Estimates for ideal, clean interfaces

{"formula": "α-BaCu2S2(101) on a tetragonal SrO2(001) substrate", "xc": "surrogate r2SCAN+rVV10", "W_sep [J m-2]": 0.42}
{"formula": "fcc Cu(110) on a monoclinic InTaO4(010) substrate", "xc": "surrogate r2SCAN+rVV10", "remark": "this method failed a lab check: work of separation", "W_sep [J m-2]": 1.44}
{"formula": "La(001)/rhombohedral trifluoride-type AlF3(10−10) interface", "xc": "surrogate r2SCAN+rVV10", "remark": "this method failed a lab check: a work of adhesion's change between two substrates", "W_sep [J m-2]": 1.35}
{"formula": "Im-3m Na(100) on Cmcm YGe3(001)", "xc": "surrogate r2SCAN+rVV10", "W_sep [J m-2]": 1.1}
{"formula": "hexagonal VP(10-10) on an anti-ThCr2Si2-type La2BiO2(103) substrate", "xc": "surrogate r2SCAN+rVV10", "W_sep [J m-2]": 1.01}
{"formula": "orthorhombic SiSe2(010) on a tetragonal Ba3In2O6(001) substrate", "xc": "surrogate r2SCAN+rVV10", "W_sep [J m-2]": 0.25}
{"formula": "rhombohedral TlSbTe2(11-20) on a cubic Li2Te(110) substrate", "xc": "surrogate r2SCAN+rVV10", "W_sep [J m-2]": 0.48}
{"formula": "P63/mmc Zr2InN(0001) on Pnma SrCO3(100)", "xc": "surrogate r2SCAN+rVV10", "remark": "this method failed a lab check: work of separation", "W_sep [J m-2]": 1.33}
{"formula": "Pnma ZrPtGe(100) on Fm-3m TaN(100)", "xc": "surrogate r2SCAN+rVV10", "W_sep [J m-2]": 2.72}
{"formula": "I4/mcm CuAl2(211) on Pmmn TaNi3(010)", "xc": "surrogate r2SCAN+rVV10", "W_sep [J m-2]": 4.4}
{"formula": "F-43m CdSe(111)A on P-62m CaAgAs(10-10)", "xc": "surrogate r2SCAN+rVV10", "W_sep [J m-2]": 1.15}
{"formula": "orthorhombic GeSe(001) on an antiperovskite K3OI(100) substrate", "xc": "surrogate r2SCAN+rVV10", "W_sep [J m-2]": 1.01}
{"formula": "Fm-3m Ni(110) on I-43d Th3P4(110)", "xc": "surrogate r2SCAN+rVV10", "remark": "this method failed a lab check: work of separation", "W_sep [J m-2]": 3.38}
{"formula": "Pm-3m BaNbO3(100) on F-43m CdTe(100)", "xc": "surrogate r2SCAN+rVV10", "remark": "this method failed a lab check: work of separation", "W_sep [J m-2]": 0.97}
{"formula": "hexagonal YCu5(10-10) on a WC-type MoP(10-10) substrate", "xc": "surrogate r2SCAN+rVV10", "W_sep [J m-2]": 3.34}
{"formula": "hexagonal AuSn(10-11) on a cubic CoAl(110) substrate", "xc": "surrogate r2SCAN+rVV10", "W_sep [J m-2]": 2.47}